Neural-network predictions for materials that may not exist (not simulated directly)

* Cu2Sb on SiGe(001): ML-r2SCAN meta-GGA interface energy 0.63 J/m²
* CdZnTe$_{2}$(110) covered by VB: ML-r2SCAN meta-GGA interface energy 2.29 J/m²
* InP(001) covered by ScNi$_{2}$Ga: ML-r2SCAN meta-GGA interface energy -0.29 J/m²
* BAs(001) covered by Y$_{5}$Si$_{3}$: ML-r2SCAN meta-GGA interface energy -0.39 J/m²
* α-Ga$_{2}$O$_{3}$(0001) covered by MgAg: ML-r2SCAN meta-GGA interface energy -3.06 J/m²
* Zr5Pb3 on BAs(110): ML-r2SCAN meta-GGA interface energy -0.11 J/m²
* ZnSe(110) covered by HfIr$_{3}$: ML-r2SCAN meta-GGA interface energy 0.96 J/m²
* CdZnTe$_{2}$(001) covered by VPt$_{2}$: ML-r2SCAN meta-GGA interface energy 1.11 J/m²
* W2B on GaSb(001): ML-r2SCAN meta-GGA interface energy 1.95 J/m²
* c-BN(001) covered by V$_{2}$C: ML-r2SCAN meta-GGA interface energy 4.02 J/m²
* TiPt3 on O-terminated diamond(001): ML-r2SCAN meta-GGA interface energy -2.23 J/m²
* ZnO(0001) covered by TaNi$_{2}$Ga: ML-r2SCAN meta-GGA interface energy 0.04 J/m²